Estimated by a model fitted to DFT

monoclinic HfO2, single Al atom replacing Hf and the Ni interstitial on neighbouring sites by ML-predicted HSE06 (remark: shallow levels aren't counted) => transition level above valence band (+1/0) 2.56 eV
3C-SiC, first-neighbour pair formed by one O atom in place of a host C atom and the Ge-on-Si substitution by estimated HSE06 (remark: shallow levels aren't counted) => (+1/0) level measured from the valence band maximum 2.15 eV
wurtzite GaN, nearest-neighbour configuration of one K atom in place of a host Ga atom and a single Sc atom replacing Ga by estimated HSE06 (remark: shallow levels aren't counted) => transition level for +2/+1 relative to the VBM 0.01 eV
α-Al2O3, Lu on Al's site next to Zr on Al's site by surrogate HSE06 (remark: shallow levels aren't counted) => 0/-1 ionization level above the VBM 6.93 eV